Neural-network predictions for known or invented materials.

compound	space group	case	theory	remark	result
Ni₁₅AlSn₄(1 0 1) slab	P4/mmm	-	ML-RPBE	-	DFT-RPBE adsorption energy E_ads of C 1.8 eV
Na6SrTi4Co3O6	P1	-	ML-r2SCAN+U	without LO-TO splitting	top zone-centre optical mode 682 cm-1
Sb(01-12)/MoTe₂ monolayer	-	-	ML-r2SCAN+rVV10	-	ideal work of separation (unrelaxed) 0.4 J/m²
BaZnF₄ (barium zinc fluoride)	Cmc2₁	-	ML-r2SCAN meta-GGA	-	estimated VBM–CBM gap 5.3 eV
Sr₃Y₂O₆	I4/mmm	-	ML-r2SCAN meta-GGA	without LO-TO splitting	top zone-centre optical mode 618 cm-1
Rh₂ZrAl	I4/mmm	-	ML-r2SCAN meta-GGA	-	Drude plasma frequency 4.7 eV
Gd₈Zn₂Ge	C2/m	-	ML-r2SCAN meta-GGA	-	estimated VBM–CBM gap 0.0 eV
Pb3Ru2O7	I4/mmm	neutral O vacancy, O-rich	ML-r2SCAN meta-GGA	-	ΔE_f 2.8 eV
RbYPuTlSe₂S₂	P222	-	ML-r2SCAN+rVV10	-	incompressibility 40 GPa
C₄H₁₀Cl₂Te₂Zn	P2₁/c	-	ML-r2SCAN+rVV10	-	m_e* 1.6 m₀
AlTeAt	Pnma	-	ML-HSE06 hybrid DFT	-	estimated VBM–CBM gap 2.6 eV
Ca(001) on Sr-ended SrMoO3(001) (cubic perovskite structure)	-	-	ML-r2SCAN+rVV10	this method failed a lab check	ideal work of separation 1.1 J/m²
amorphous Si0.9In0.1O1.95 on GaN	-	-	ML-r2SCAN with hybrid band edges	a learned potential made the glass; this method failed a lab check	conduction band offset (Si₀.₉In₀.₁O₁.₉₅ relative to GaN) 2.4 eV
a-SiO₂/BiO_x/a-HfO₂ (3.6×10¹⁴ Bi atoms/cm² in the interlayer)	-	-	ML-r2SCAN meta-GGA	a learned potential made the glass; this method failed a lab check; the HfO2 is largely crystalline	ΔV_T -0.72 V
PbCa(BrO₃)₂	R-3	-	ML-HSE06 hybrid DFT	-	formation enthalpy -0.8 eV/atom
HSnON	Pmc21	(120) surface	ML-r2SCAN meta-GGA	-	γ_surf 1.0 J/m²
amorphous Mo62Hf23Si15 oxide	-	-	ML-r2SCAN+rVV10	a learned potential made the glass	density ρ 5.1 g/cc
NiV₂S₆	C2/m	-	ML-HSE06 hybrid DFT	-	estimated VBM–CBM gap 0.0 eV
FeNi3	I4/mmm	-	ML-r2SCAN, quasi-harmonic to first order	-	α_V/3 at 300 K (r2SCAN) 11 ×10⁻⁶ K⁻¹
interface between crystalline NbZr and a-Al₂O₃, with 2 interfacial O atoms per nm²	-	-	ML-r2SCAN meta-GGA	a learned potential made the glass; this method failed a lab check	Φ_m,eff 3.7 eV
amorphous bismuth tungsten hafnium oxide (Bi₀.₄₆W₀.₄Hf₀.₁₄O₂.₁₇)	-	-	ML-r2SCAN+rVV10	a learned potential made the glass	density ρ 7.4 g/cc
EuSc(BO₃)₂	R-3	-	ML-r2SCAN meta-GGA	-	m_e* 10 m₀
Bi(0001)/PdS₂ monolayer	-	-	ML-r2SCAN+rVV10 with HSE06 band edges	this method failed a lab check	electron injection barrier 0.4 eV
amorphous S87Al9Ti4 oxide	-	-	ML-r2SCAN meta-GGA	a learned potential made the glass	estimated bandgap with tail states 3.3 eV